Estimates for ideal, clean interfaces

At the ML-estimated r2SCAN+rVV10 level, P4/mbm YB4(001) on I-42d SiO2(110) (remark: this method failed a lab check: work of separation) shows a work of interfacial separation of 3.1 J m⁻².